These calculated values have been blurred a little, so none is exact

m-HfO2, 1NN complex of Si at a site normally held by Hf with the Y-on-Hf substitution by approximate HSE06 (remark: some electrons of Si_Hf–Y_Hf(-2) may be the host's own) -> -1/-2 thermodynamic level (from VBM) 4.67 eV